These calculated values have been blurred a little, so none is exact

approximate r2SCAN gives Si(i) with charge 0 in hexagonal La2O3 a diffusion barrier (within the (0 0 1) plane) of 1.32 eV.
approximate HSE06 gives Mn migration by the interstitial mechanism in Si3N4 in P63/m (β-phase, charge 0, unpaired electrons: 3) an energy barrier for diffusion (excluding formation) (along [0 0 1]) of 0.08 eV.
approximate r2SCAN gives Hf in interstitial configuration [+4] in LiTaO3 in R3c (rhombohedral) a long-range migration barrier (within the (0 0 1) plane) of 4.6 eV.
approximate HSE06 predicts that vacancy-mediated beryllium diffusion in AlN in P63mc (wurtzite, on Al's site, paired with a vacancy of Al, charge -4) (remark: The guest and the vacancy have formal charges of one sign, so they may repel, and be kept together only by the definition) has a migration barrier (within the (0 0 1) plane) of 2.47 eV.
approximate HSE06 predicts that Ag migration by the interstitial mechanism in Ge in Fd-3m (diamond-cubic, charge +1) has an activation energy for migration (in all three dimensions) of 0.21 eV.
approximate r2SCAN gives Ti in interstitial configuration with charge +2 in SiC (4H, unpaired electrons: 2) an activation energy for migration (within the (0 0 1) plane) of 3.25 eV.
approximate r2SCAN predicts that Sb on interstitial sites [+3] in Ga2O3 in C2/m (β-phase) has a migration barrier (along [0 1 0]) of 1.19 eV.
approximate r2SCAN predicts that Sb interstitial in the -1 charge state in YF3 (orthorhombic) (remark: The r2SCAN search in 64 sites also met a path whose top is at only about 0.5 eV; The lowest form's or the saddle's largest moves, in the smaller cell and then in HSE06, add up to over 0.8 Å, so HSE06's value is less sure) has a diffusion barrier (within the (0 1 0) plane) of 1.35 eV.
approximate r2SCAN gives indium migration by the interstitial mechanism in HfZrO4 in Pc (ordered ferroelectric, charge +3) (remark: r2SCAN's barrier changed by +0.40 eV from the smaller supercell to the larger, so it may not be converged in the cell's size) a migration energy (along [1 0 0]) of 2.61 eV.
approximate r2SCAN gives C interstitial in Cu (fcc) a hopping barrier for long-range diffusion (in all three dimensions) of 0.99 eV.
approximate r2SCAN gives Ag migration by the interstitial mechanism in Y3Al5O12 in Ia-3d (garnet, charge +1) a migration enthalpy (in all three dimensions) of 0.71 eV.
approximate HSE06 predicts that Pt_i, q = +2 in tetragonal SrTiO3 has a migration barrier (in all three dimensions) of 3.56 eV.